ML-r2SCAN meta-GGA gives TaMoRhRu (space group Pmmm) an ε_1 at 633 nm of 7.1.
ML-r2SCAN+rVV10 shifted to the HSE06 gap gives SrIF (space group Pm) a direct optical absorption onset E_onset at 1 μm⁻¹ of 5.46 eV.
ML-r2SCAN meta-GGA gives Cd₂VS₄ (space group Imma) a magnitude of the spin polarization at the Fermi level of 94.7 %.
ML-r2SCAN meta-GGA predicts that La4Ir3 (space group C2/m) has an ε_2 at 0.75 eV excluding the intraband (Drude) term of 30.4.